Crystal; Symmetry; Functional; Electron effective mass [m_0]
Cs6SnCl8; No. 148; ML-r2SCAN+rVV10; 3.0
Ti16V7Fe2Re2O48; P-1; ML-r2SCAN+U; 10.5
ZnIn2SnP4; No. 31; ML-r2SCAN+rVV10; 0.103
Sr2SnSe3; No. 71; ML-r2SCAN+rVV10; 0.225